Machine-learning estimates, not calculations

monoclinic ZrO2 (space group P21/c), S on O's site next to a vacancy of O / ML-hybrid DFT (HSE06) (remark: shallow levels aren't counted) / trap level E_t − E_v (6+/8+) 0.59 eV
α-alumina (space group R-3c, no. 167), nearest-neighbor Ca_Al–As_O pair / ML-predicted hybrid DFT (HSE06) (remark: shallow levels aren't counted) / trap level E_t − E_v (2+/4+) 1.53 eV
2H-tungsten diselenide, nearest-neighbor Zn_W–Zn_W pair / ML-predicted hybrid DFT (HSE06) (remark: shallow levels aren't counted) / trap level E_t − E_v (−/0) 0.47 eV
rutile tin dioxide (space group P4_2/mnm, no. 136), nearest-neighbor V_Sn–Cl_O pair / ML-estimated hybrid DFT (HSE06) (remark: shallow levels aren't counted) / trap level E_t − E_v (2−/−) 2.2 eV
monoclinic hafnium oxide (space group P2_1/c, no. 14), nearest-neighbor Na_Hf–C_O pair / ML-predicted hybrid DFT (HSE06) (remark: shallow levels aren't counted) / trap level E_t − E_v (5−/3−) 4.23 eV
h-boron nitride, pair made of a vanadium interstitial defect and sulfur substituting for nitrogen / ML-estimated hybrid DFT (HSE06) (remark: shallow levels aren't counted) / trap level E_t − E_v (2+/3+) 1.44 eV
diamond cubic Si (space group Fd-3m), interstitial N next to interstitial Na / ML-hybrid DFT (HSE06) (remark: shallow levels aren't counted) / trap level E_t − E_v (+/2+) 0.06 eV
beta-Ga2O3 (space group C2/m), Ti on Ga's site next to interstitial Cl / surrogate hybrid DFT (HSE06) (remark: shallow levels aren't counted) / trap level E_t − E_v (+/2+) 2.28 eV
quartz-type germanium dioxide, nearest-neighbor Zn_Ge–Al_Ge pair / ML-hybrid DFT (HSE06) (remark: shallow levels aren't counted) / trap level E_t − E_v (2−/−) 2.81 eV
4H-silicon carbide (space group P6_3mc, no. 186), nearest-neighbor Sn_Si–Ga_C pair / surrogate hybrid DFT (HSE06) (remark: shallow levels aren't counted) / trap level E_t − E_v (−/0) 1.43 eV
diamond-cubic germanium (space group Fd-3m, no. 227), nearest-neighbor Li_i–Li_i pair / estimated hybrid DFT (HSE06) (remark: shallow levels aren't counted) / trap level E_t − E_v (0/2+) 0.63 eV
wurtzite aluminum nitride (space group P6_3mc, no. 186), nearest-neighbor Sn_Al–Ge_Al pair / ML-hybrid DFT (HSE06) (remark: shallow levels aren't counted) / trap level E_t − E_v (2−/0) 4.92 eV